{"formula": "La3IrGaS7", "sg": "Cm, monoclinic", "case": "at 300 kelvin", "xc": "ML-r2SCAN", "κ_lat without phonon-isotope scattering [W/m·K]": 1.32}